Estimates from a network trained on simulations for materials that may not exist (not calculations)

Within ML-hybrid DFT (HSE06), Ga₄Ir₅Y₂ (Fmmm) is found to have an estimated band gap of 0.0 eV.
Within ML-hybrid DFT (HSE06), PbCa₃Se₄ (Cmmm) is found to have an estimated band gap of 2.8 eV.
Pb₃Ca₃KCl₁₃ (R3) was studied in ML-DD-r²SCANH with spin-orbit coupling, where its estimated band gap equals 6.1 eV.
Within ML-hybrid DFT (HSE06), Ta₂Ba₇O₁₂ (C2) is found to have an estimated band gap of 4.6 eV.
Na2AcBiTe4 (P2/m) was studied in ML-hybrid DFT (HSE06), where its estimated band gap equals 1.9 eV.
InMgFrF₆ (Imma) was studied in ML-hybrid DFT (HSE06), where its estimated band gap equals 6.8 eV.
Ca₇GeMo₃N₈ (Cm) was studied in ML-hybrid DFT (HSE06), where its estimated band gap equals 0.4 eV.
C₆H₂₄F₆N₂O₂Rh (C2/m) was studied in ML-hybrid DFT (HSE06), where its estimated band gap equals 3.2 eV.
Within ML-hybrid DFT (HSE06), HgSn₂MgNaBa₃ (P1̄) is found to have an estimated band gap of 0.0 eV.
MoGa₂O₅ (P2) was studied in ML-GW (G0W0@r²SCAN), where its estimated band gap equals 1.2 eV.
Within ML-hybrid DFT (HSE06), C₉H₂₂ClNO₆ (P1̄) is found to have an estimated band gap of 6.8 eV.
Within ML-hybrid DFT (HSE06), Rh₃Na₃SiO₈ (R3̄m) is found to have an estimated band gap of 3.4 eV.